Machine-learning estimates, not calculations

formula  space group  case  method  result
monoclinic HfO2  P21/c  B on Hf's site next to Fe on Hf's site  surrogate HSE06 hybrid DFT  pair binding energy (B_Hf⁺¹ + Fe_Hf⁺¹ -> (B_Hf-Fe_Hf)⁺², > 0 is attractive) 0.46 eV
SiC (carborundum)  F4̄3m, cubic  V_C-mediated Sc_C diffusion, 3C, q=+3  estimated HSE06 hybrid DFT  migration barrier 5.33 eV